Machine-learning estimates for real and hypothetical materials.

| Compound | Space group | Theory | Absorption cross section per particle volume (C_abs/V) for a small sphere immersed in water, 700 to 1350 nm [μm²/μm³] |
|---|---|---|---|
| intermetallic Sc8Pd2In | Pmmm, no. 47 | ML-r2SCAN meta-GGA | 5.51 |
| intermetallic Ta2AgSnAu4 | R3m, no. 160 | ML-r2SCAN meta-GGA | 4.51 |
| La4Sb3Te | Pmmm, no. 47 | ML-r2SCAN+rVV10 | 4.12 |
| MgZrCuIn | Pmmm | ML-r2SCAN meta-GGA | 7.52 |
| CeSi2NiPd | I4/mmm, no. 139 | ML-r2SCAN meta-GGA | 6.41 |
| Y8CO4V3 | R-3m, no. 166 | ML-r2SCAN meta-GGA | 6.38 |
| intermetallic Sr4Rh7Bi6 | Ibam, no. 72 | ML-r2SCAN meta-GGA | 6.47 |
| Ba2CaZn6 | P6/mmm | ML-r2SCAN meta-GGA | 4.84 |